Output of a DFT surrogate

Formula, Symmetry, Theory, Remark, Result
bilayer of InGeTe, -, ML-r2SCAN+rVV10, this method failed a lab check, interfacial work of separation 0.25 J/m²
Al4CuPt3Sr2, "P-4m2, tetragonal", ML-DFT-r2SCAN, -, ħω_p 4.7 eV
Mn3CoNa2O8, "C2/m, monoclinic", ML-r2SCAN+U, -, shear modulus 50 GPa
Mg(10-10)/monolayer GaTe, -, ML-r2SCAN+rVV10 with HSE06 band edges, this method failed a lab check, n-type SBH 0.4 eV